Formula	Method	Remark	Predicted band gap energy by the Tauc method [eV]
amorphous 24.2Y$_{2}$O$_{3}$-46SiO$_{2}$-29.8ZrO$_{2}$ (mol%)	ML-r²SCAN with HSE06's shift	a learned potential made the glass; this method failed a lab check	5.65
amorphous Mg48Na25P15Fe12 oxide	ML-r²SCAN with HSE06's shift	a learned potential made the glass; this method failed a lab check	4.62
amorphous 60Al$_{2}$O$_{3}$-40GeO$_{2}$ (mol%)	ML-r²SCAN with HSE06's shift	a learned potential made the glass; this method failed a lab check	4.74
a-Sb$_{16}$Ge$_{9}$Si$_{9}$Se$_{66}$	ML-r²SCAN with HSE06's shift	a learned potential made the glass; this method failed a lab check	1.74
amorphous 33.3Y$_{2}$O$_{3}$-66.7SiO$_{2}$ (mol%)	ML-r²SCAN with HSE06's shift	a learned potential made the glass; this method failed a lab check	6.26
amorphous Ti62Al34Hf4 oxide	ML-r²SCAN with HSE06's shift	a learned potential made the glass; this method failed a lab check	4.13
amorphous 38La$_{2}$O$_{3}$-37Al$_{2}$O$_{3}$-25Nb$_{2}$O$_{5}$ (mol%)	ML-r²SCAN with HSE06's shift	a learned potential made the glass; this method failed a lab check	4.76
amorphous 93.9SrO-2Nb$_{2}$O$_{5}$-4.1SiO$_{2}$ (mol%)	ML-r²SCAN with HSE06's shift	a learned potential made the glass; this method failed a lab check	3.88
a-Hf$_{0.42}$La$_{0.36}$Zr$_{0.22}$O$_{0.728}$N$_{0.728}$	ML-r²SCAN with HSE06's shift	a learned potential made the glass; this method failed a lab check	3.09
amorphous Co70Al30 oxide	ML-r²SCAN with HSE06's shift	a learned potential made the glass; this method failed a lab check	3.85
amorphous 50.3SiO$_{2}$-17Al$_{2}$O$_{3}$-32.7CaO (mol%)	ML-r²SCAN with HSE06's shift	a learned potential made the glass; this method failed a lab check	6.38
amorphous Mn55Hf45 oxide	ML-r²SCAN with HSE06's shift	a learned potential made the glass; this method failed a lab check	3.81
a-Ge$_{6}$Te$_{65}$Se$_{29}$	ML-r²SCAN with HSE06's shift	a learned potential made the glass; this method failed a lab check	0.65
amorphous Ba20Te25S27Se28	ML-r²SCAN with HSE06's shift	a learned potential made the glass; this method failed a lab check	1.39
a-Hf$_{0.83}$Al$_{0.17}$O$_{0.958}$N$_{0.638}$	ML-r²SCAN with HSE06's shift	a learned potential made the glass; this method failed a lab check	3.53
amorphous Sb31As13Si56	ML-r²SCAN with HSE06's shift	a learned potential made the glass; this method failed a lab check	0.74
amorphous Sn61P22Si10Ge7 oxide	ML-r²SCAN with HSE06's shift	a learned potential made the glass; this method failed a lab check	3.22
amorphous 75.8SiO$_{2}$-16.1B$_{2}$O$_{3}$-8.1Al$_{2}$O$_{3}$ (mol%)	ML-r²SCAN with HSE06's shift	a learned potential made the glass; this method failed a lab check	7.58
amorphous Si59Sr32Ta9 oxynitride with 15% N	ML-r²SCAN with HSE06's shift	a learned potential made the glass; this method failed a lab check	4.87
amorphous 62.1SiO$_{2}$-20.7Al$_{2}$O$_{3}$-17.2Y$_{2}$O$_{3}$ (mol%)	ML-r²SCAN with HSE06's shift	a learned potential made the glass; this method failed a lab check	6.41
a-Si$_{52}$Te$_{48}$	ML-r²SCAN with HSE06's shift	a learned potential made the glass; this method failed a lab check	1.12
a-BO$_{0.285}$N$_{0.81}$	ML-r²SCAN with HSE06's shift	a learned potential made the glass; this method failed a lab check	4.70
amorphous Co82Sc13Si5 oxide	ML-r²SCAN with HSE06's shift	a learned potential made the glass; this method failed a lab check	3.82
a-As$_{3}$Se$_{73}$S$_{24}$	ML-r²SCAN with HSE06's shift	a learned potential made the glass; this method failed a lab check	1.62
a-As$_{32}$In$_{7}$Te$_{61}$	ML-r²SCAN with HSE06's shift	a learned potential made the glass; this method failed a lab check	0.71
a-Si$_{0.76}$Al$_{0.14}$B$_{0.1}$O$_{0.612}$N$_{0.845}$	ML-r²SCAN with HSE06's shift	a learned potential made the glass; this method failed a lab check	4.98
a-Si$_{0.74}$B$_{0.26}$O$_{1.014}$N$_{0.571}$	ML-r²SCAN with HSE06's shift	a learned potential made the glass; this method failed a lab check	5.36
amorphous Zr41Ta38Hf21 oxide	ML-r²SCAN with HSE06's shift	a learned potential made the glass; this method failed a lab check	4.85
amorphous Ta85Al15 oxynitride with 49% N	ML-r²SCAN with HSE06's shift	a learned potential made the glass; this method failed a lab check	3.25
amorphous 35Al$_{2}$O$_{3}$-57.1SiO$_{2}$-7.9Nb$_{2}$O$_{5}$ (mol%)	ML-r²SCAN with HSE06's shift	a learned potential made the glass; this method failed a lab check	4.66
a-Sn$_{24}$Te$_{65}$Se$_{11}$	ML-r²SCAN with HSE06's shift	a learned potential made the glass; this method failed a lab check	0.34
amorphous Sn45Si28Zn24La3 oxide	ML-r²SCAN with HSE06's shift	a learned potential made the glass; this method failed a lab check	3.12